A fitted model's guesses (not simulated directly)

Q: What does ML-r2SCAN+rVV10 give for B13C2 (01-15) [R-3m] deposited on NbIr3 (110) [Pm-3m] (remark: this method failed a lab check)?
A: The work of separation is 5.03 J/m2.

Q: What does ML-HSE06+SOC give for GaAs0.0625Sb0.9375/In0.125Al0.5Ga0.375As0.25Sb0.75 on AlAs(001) (remark: this method failed a lab check)?
A: The barrier height for holes going from GaAs0.0625Sb0.9375 to In0.125Al0.5Ga0.375As0.25Sb0.75 is 0.36 eV.

Q: What does ML-r2SCAN+rVV10 give for tetragonal La12P5S4Se6Sr8Ta3 (space group P4/nmm, no. 129)?
A: The Drude plasma energy ħΩ_p is 2.42 eV.

Q: What does ML-r2SCAN+rVV10 give for monoclinic C22H28N2O2Mo2 (space group C2, no. 5)?
A: The effective hole mass is 17.1 mₑ.

Task: estimate the ML-r2SCAN result for amorphous Cr68Ca32 oxynitride with 50% N (remark: a learned potential made the glass).
Answer: zero-frequency dielectric constant 16.6

Q: What does ML-r2SCAN+rVV10 give for rhombohedral Ag3ISe3Te (space group R3m, no. 160)?
A: The conduction-band effective mass is 0.30 mₑ.

Q: What does ML-r2SCAN+rVV10 give for trigonal F6LiPbRb (space group P-31c, no. 163)?
A: The predicted Eg is 4.41 eV.

Q: What does ML-r2SCAN+rVV10 give for triclinic Cl8H2IrK (space group P-1, no. 2)?
A: The effective hole mass is 5.3 mₑ.

Task: estimate the ML-HSE06+SOC result for Al0.5Ga0.5As0.3125P0.6875/AlAs0.5P0.5 on AlAs0.5P0.5(001) (remark: this method failed a lab check).
Answer: barrier height for electrons going from Al0.5Ga0.5As0.3125P0.6875 to AlAs0.5P0.5 -0.20 eV

Q: What does ML-r2SCAN give for Ni5PdZn6 (space group Immm)?
A: The Drude plasma energy ħΩ_p is 5.85 eV.

Task: estimate the ML-r2SCAN result for monoclinic As4NbO12 (space group C2/c, no. 15) (T = 300 K).
Answer: isotopically pure lattice thermal conductivity 2.99 W/(m K)

Task: estimate the ML-PBEsol result for monoclinic Cu2NiO4 (space group C2/m, no. 12).
Answer: predicted Eg 0.00 eV